{"compound": "amorphous SiO2/HfO2 with an oxide layer of 75% Sr and 25% Li", "method": "ML-r2SCAN", "remark": "a learned potential made the glass; this method failed a lab check; the HfO2 is largely crystalline", "threshold-voltage change (ΔVTH) [V]": -1.135}